These calculated values have been blurred a little, so none is exact

Calculations on a B vacancy in bulk hexagonal BN with approximate HSE06 (remark: v_B can rearrange into a lower defect) yield a -1/-2 level, VBM-referenced of 3.63 eV.
With approximate HSE06, we obtain for As on Ga's site next to Zn on Ga's site in zinc-blende GaAs a thermodynamic +1/0 level above the valence band of 1.03 eV.